# Output of a DFT surrogate for materials that may not exist (not simulated directly)

We ran ML-r²SCAN+rVV10 on trigonal Ge₂As₂Te₅(0001) covered by α-W(111) (remark: this method failed a lab check) and found that its separation work is 2.57 J m-2.
When Al(111) on FeB-type TiSi(210) is calculated with ML-r²SCAN+rVV10 (remark: this method failed a lab check), the ideal work of separation (W_sep) is 2.18 J m-2.